Estimates, from a fitted model

# ML-estimated energy gap [electron volts]; ML-estimated linear coefficient of thermal expansion [10⁻⁶ K⁻¹]
KRbSe is 2.47 31.2
AgTaK$_{2}$Se$_{4}$ is 2.26 26.9
Ca$_{2}$Ge$_{2}$MnS$_{6}$O is 3.10 9.7
NbCa$_{2}$SmO$_{6}$ is 3.93 9.6
Rb2Ge(AsSe3)2 is 1.65 28.5
Al$_{2}$Ba$_{3}$N$_{4}$ is 2.42 11.4
As$_{3}$CN$_{2}$Cl$_{13}$ is 3.95 34.2
In$_{4}$BeKSbSe$_{9}$ is 1.85 15.6
GdAg$_{3}$S$_{3}$ is 1.76 14.7
CdSr$_{2}$Se$_{3}$ is 2.58 14.1
Sr$_{0.84}$Ca$_{0.16}$FeO$_{2}$ is 1.90 12.6
AgBi$_{0.96}$Fe$_{0.04}$OSe is 0.98 17.9
InP$_{0.92}$Sb$_{0.08}$ is 1.17 4.7
Be$_{1.85}$Mg$_{0.15}$SiO$_{4}$ is 8.39 5.4
InBa$_{2}$SbS$_{5}$ (Cmc2$_{1}$, #36) is 2.45 13.5
ScCu$_{3}$S$_{3}$ is 1.14 13.4
AgDyBaTe$_{3}$ is 1.42 15.4
Ag$_{2}$KBr$_{3}$ is 3.27 35.7
BaTbKTe$_{3}$ is 2.21 18.8
Cs2AgBi0.6Sb0.4Br6 (Fm-3m) is 2.14 25.6
Sn$_{0.91}$In$_{0.09}$Te is 0.27 19.2
Sb$_{0.99}$InN$_{0.01}$ is 0.13 5.1
In$_{1.71}$Cu$_{0.29}$Se$_{2.5}$ is 1.15 9.7
Rb₃MoClO₄ is 4.60 31.1